Machine-learning estimates, not calculations

HfZrO4 (space group Pc), Fe on Hf's site next to I on O's site, an ordered alloy; ML-estimated HSE; binding energy E_b for Fe_Hf (q = +1) + I_O (q = +5) → (Fe_Hf-I_O) (q = +6) (isolated defects minus complex): 1.24 eV
α-quartz SiO2, complex of Ba at the Si position and B at the Si position (Ba_Si–B_Si); ML-predicted HSE; binding energy E_b for B_Si (q = -1) + Ba_Si (q = 0) → (B_Si-Ba_Si) (q = -1) (isolated defects minus complex): 1.97 eV
4H-SiC, migration of the W interstitial, charge state +3; estimated r²SCAN; migration barrier: 2.21 eV
bixbyite Y2O3, migration of the Pd interstitial, charge state +4; ML-predicted HSE; migration barrier: 2 eV
monoclinic HfO2 (space group P21/c), complex of P at the O position and Ag at the Hf position (P_O–Ag_Hf); ML-estimated HSE (remark: shallow levels aren't counted); E(+6/+4) - E_VBM: 0.72 eV
hexagonal La2O3, complex of interstitial Be and F at the O position (Be_i–F_O); ML-estimated HSE; binding energy E_b for F_O (q = -1) + Be_i (q = 0) → (F_O-Be_i) (q = -1) (isolated defects minus complex): 0.41 eV
α-Al2O3 (space group R-3c), complex of Ti at the Al position and B at the Al position (Ti_Al–B_Al); surrogate HSE; binding energy E_b for B_Al (q = 0) + Ti_Al (q = 0) → (B_Al-Ti_Al) (q = 0) (isolated defects minus complex): 0.32 eV
HfSiO4 (space group I41/amd), As migration by the interstitial mechanism, zircon-type, charge +1; ML-estimated r²SCAN; migration barrier: 0.79 eV
2H-WSe2 (space group P63/mmc), complex of interstitial C and Nb at the W position (C_i–Nb_W); ML-estimated HSE; binding energy E_b for Nb_W (q = -1) + C_i (q = +1) → (Nb_W-C_i) (q = 0) (isolated defects minus complex): 0.64 eV
Ge-I, complex of a substitutional Te dopant and a substitutional O dopant (Te_Ge–O_Ge); ML-estimated HSE; binding energy E_b for O_Ge (q = -2) + Te_Ge (q = +2) → (O_Ge-Te_Ge) (q = 0) (isolated defects minus complex): 2.25 eV
α-GaN, complex of interstitial Cl and C at the Ga position (Cl_i–C_Ga); ML-estimated HSE; binding energy E_b for C_Ga (q = +1) + Cl_i (q = 0) → (C_Ga-Cl_i) (q = +1) (isolated defects minus complex): 2.01 eV
zinc-blende GaP (space group F-43m), complex of interstitial Ni and Cl at the P position (Ni_i–Cl_P); estimated HSE; binding energy E_b for Cl_P (q = 0) + Ni_i (q = 0) → (Cl_P-Ni_i) (q = 0) (isolated defects minus complex): 0.4 eV
alpha-quartz GeO2 (space group P3121), complex of Ta at the Ge position and F at the O position (Ta_Ge–F_O); estimated HSE (remark: shallow levels aren't counted); E(+2/0) - E_VBM: 3.25 eV
CuAu-I ordered InGaAs2 (space group P-4m2), P on In's site next to Sn on In's site, an ordered alloy; estimated HSE; binding energy E_b for P_In (q = +2) + Sn_In (q = +1) → (P_In-Sn_In) (q = +3) (isolated defects minus complex): -0.5 eV
zinc-blende CdTe, complex of P at the Cd position and Nb at the Cd position (P_Cd–Nb_Cd); ML-predicted HSE; binding energy E_b for neutral defects (isolated defects minus complex): 0.62 eV
rutile SnO2, migration of the K interstitial, charge state +1; surrogate r²SCAN; migration barrier: 0.43 eV
zinc-blende ZnSe, migration of the Ti interstitial, charge state +2; surrogate r²SCAN; migration barrier: 1.24 eV
MgO (space group Fm-3m), complex of Zn at the Mg position and Sn at the Mg position (Zn_Mg–Sn_Mg); estimated HSE (remark: shallow levels aren't counted); E(0/-1) - E_VBM: 6.18 eV
Y3Al5O12 (space group Ia-3d), C migration by the interstitial mechanism, garnet, charge 0; ML-r²SCAN; migration barrier: 1.47 eV
bulk 2H-WS2, migration of the As interstitial, charge state +3; estimated HSE; migration barrier: 1.45 eV
InGaZnO4 (space group P2/m), complex of the Ga vacancy and Ca at the In position (V_Ga–Ca_In), ordered alloy structure; estimated HSE; binding energy E_b for Ca_In (q = +1) + V_Ga (q = 0) → (Ca_In-V_Ga) (q = +1) (isolated defects minus complex): 1.38 eV
diamond (C), complex of interstitial Li and a substitutional Ge dopant (Li_i–Ge_C); surrogate HSE; binding energy E_b for neutral defects (isolated defects minus complex): 0.67 eV
h-BN, complex of Si at the B position and Na at the B position (Si_B–Na_B); ML-estimated HSE; binding energy E_b for Na_B (q = -2) + Si_B (q = -1) → (Na_B-Si_B) (q = -3) (isolated defects minus complex): -0.03 eV
bixbyite In2O3, complex of interstitial C and Te at the O position (C_i–Te_O); surrogate HSE; binding energy E_b for Te_O (q = +2) + C_i (q = +4) → (Te_O-C_i) (q = +6) (isolated defects minus complex): -1.78 eV
wurtzite ZnO, complex of Y at the Zn position and Na at the Zn position (Y_Zn–Na_Zn); surrogate HSE; binding energy E_b for neutral defects (isolated defects minus complex): 3.03 eV
anatase TiO2 (space group I41/amd), complex of the O vacancy and As at the Ti position (V_O–As_Ti); ML-HSE (remark: shallow levels aren't counted); E(+3/+1) - E_VBM: 3.01 eV
zinc-blende Si0.5Ge0.5 (space group F-43m), complex of interstitial H and Pd at the Ge position (H_i–Pd_Ge), ordered alloy structure; surrogate HSE; binding energy E_b for Pd_Ge (q = -1) + H_i (q = +1) → (Pd_Ge-H_i) (q = 0) (isolated defects minus complex): 1.14 eV
2H-MoS2 (space group P63/mmc), Te on S's site next to a vacancy of Mo; ML-estimated HSE (remark: shallow levels aren't counted); E(-1/-2) - E_VBM: 0.79 eV
zinc-blende GaAs (space group F-43m), complex of Si at the As position and Cl at the As position (Si_As–Cl_As); ML-HSE (remark: shallow levels aren't counted); E_CBM - E(+1/-1): 0.14 eV
Si2N2O (space group Cmc21), Mo on Si's site next to a vacancy of Si; estimated HSE (remark: shallow levels aren't counted); E(-1/-2) - E_VBM: 3.07 eV
rhombohedral perovskite LaAlO3, complex of the Al vacancy and Nb at the La position (V_Al–Nb_La); ML-estimated HSE (remark: shallow levels aren't counted); E(-2/-3) - E_VBM: 4.55 eV
monoclinic ZrO2 (space group P21/c), complex of interstitial Co and Y at the Zr position (Co_i–Y_Zr); ML-HSE; binding energy E_b for Y_Zr (q = -1) + Co_i (q = +3) → (Y_Zr-Co_i) (q = +2) (isolated defects minus complex): 0.86 eV